Surrogate-model predictions

Q: What does surrogate HSE06 give for a complex of As substituting for Si and a Pt_Si substitution in 3C-SiC in F-43m (remark: shallow levels aren't counted)?
A: The thermodynamic charge transition level (0/-1) from the valence band is 1.69 eV.